Surrogate-model predictions

NbTe2 (20-1)/CdZnTe2 (100) [zincblende (110)] by ML-predicted r²SCAN+rVV10 (remark: this method failed a lab check: work of separation) → ideal work of separation (W_sep) 0.2 J/m2
Pd2Si (11-21)/Pb (100) by ML-predicted r²SCAN+rVV10 → ideal work of separation (W_sep) 1.5 J/m2
P-421c Pd4Se(100) on Cmcm NiB(110) by ML-predicted r²SCAN+rVV10 → ideal work of separation (W_sep) 3.5 J/m2
Fd-3m YNi2(110) on P63/mmc AlTi4N3(0001) by ML-predicted r²SCAN+rVV10 → ideal work of separation (W_sep) 4.3 J/m2
NbGa3 (101)/Fe2O3 (01-12) by ML-predicted r²SCAN+rVV10 (remark: this method failed a lab check: work of separation) → ideal work of separation (W_sep) 1.5 J/m2
Mo2B (001)/NdS (100) by ML-predicted r²SCAN+rVV10 → ideal work of separation (W_sep) 2.6 J/m2
Rh (100)/Nb3Au (100) by ML-predicted r²SCAN+rVV10 → ideal work of separation (W_sep) 5.5 J/m2
SiS2 (010)/NaInS2 (10-14) by ML-predicted r²SCAN+rVV10 → ideal work of separation (W_sep) 0.3 J/m2
NiS (02-21)/rhombohedral GeTe (11-20) by ML-predicted r²SCAN+rVV10 (remark: this method failed a lab check: work of separation) → ideal work of separation (W_sep) 0.8 J/m2
Cu2GeTe3 (121)/MgF2 (110) by ML-predicted r²SCAN+rVV10 (remark: this method failed a lab check: work of separation) → ideal work of separation (W_sep) 0.2 J/m2
Pb (111)/Hf3Si2 (100) by ML-predicted r²SCAN+rVV10 → ideal work of separation (W_sep) 2.1 J/m2
Ga (010) bonded to YF3 (111) by ML-predicted r²SCAN+rVV10 (remark: this method failed a lab check: a work of adhesion's change between two substrates) → separation work 0.4 J/m2
TiSe2 (0001)/CaAgAs (0001) by ML-predicted r²SCAN+rVV10 (remark: this method failed a lab check: work of separation) → ideal work of separation (W_sep) 0.8 J/m2
Nb3Se4 (11-20)/BaTe2 (100) by ML-predicted r²SCAN+rVV10 (remark: this method failed a lab check: work of separation) → ideal work of separation (W_sep) 0.7 J/m2
TmIn3 (110)/YVO4 (100) by ML-predicted r²SCAN+rVV10 (remark: this method failed a lab check: work of separation) → ideal work of separation (W_sep) 1.3 J/m2
NbIr (100)/Sr2NI (10-14) by ML-predicted r²SCAN+rVV10 (remark: this method failed a lab check: work of separation) → ideal work of separation (W_sep) 1.7 J/m2
SrH2 (011)/Ba2BiSbO6 (11-20) by ML-predicted r²SCAN+rVV10 → ideal work of separation (W_sep) 1.6 J/m2
Co2B (101)/HfTe3 (001) by ML-predicted r²SCAN+rVV10 → ideal work of separation (W_sep) 1.4 J/m2
cubic PbTiO3 (100)/CsCl (110) by ML-predicted r²SCAN+rVV10 → ideal work of separation (W_sep) 0.6 J/m2
FeNi (100)/TiN (100) by ML-predicted r²SCAN+rVV10 → ideal work of separation (W_sep) 2.3 J/m2
rock-salt NbN (100)/MgCl2 (0001) by ML-predicted r²SCAN+rVV10 (remark: this method failed a lab check: work of separation) → ideal work of separation (W_sep) 0.4 J/m2
LaCd (100)/IrO2 (110) by ML-predicted r²SCAN+rVV10 → ideal work of separation (W_sep) 4.9 J/m2
DyCl3 (010)/MgMoO4 (110) by ML-predicted r²SCAN+rVV10 → ideal work of separation (W_sep) 0.2 J/m2
CrO2 (100)/Ni (111) by ML-predicted r²SCAN+rVV10 → ideal work of separation (W_sep) 1.8 J/m2
K3Sb (0001)/KCuO2 (110) by ML-predicted r²SCAN+rVV10 → ideal work of separation (W_sep) 0.6 J/m2
Fe (100)/LaCuOS (001) by ML-predicted r²SCAN+rVV10 (remark: this method failed a lab check: work of separation) → ideal work of separation (W_sep) 2.2 J/m2
Y4C5 (100)/MgGeP2 (100) by ML-predicted r²SCAN+rVV10 (remark: this method failed a lab check: work of separation) → ideal work of separation (W_sep) 1.4 J/m2
Fe3O4 (111)/hexagonal MoTe2 (0001) by ML-predicted r²SCAN+rVV10 (remark: this method failed a lab check: work of separation) → ideal work of separation (W_sep) 0.9 J/m2
PbTe (100)/Li3Sb (100) by ML-predicted r²SCAN+rVV10 → ideal work of separation (W_sep) 1 J/m2
MoC (11-20)/Ca2Ge (100) by ML-predicted r²SCAN+rVV10 (remark: this method failed a lab check: work of separation) → ideal work of separation (W_sep) 1.8 J/m2
Mo5Si3 (101)/ZrW2 (111) by ML-predicted r²SCAN+rVV10 → ideal work of separation (W_sep) 5.5 J/m2
Pd4Se (001)/Ru5Si3 (010) by ML-predicted r²SCAN+rVV10 → ideal work of separation (W_sep) 4 J/m2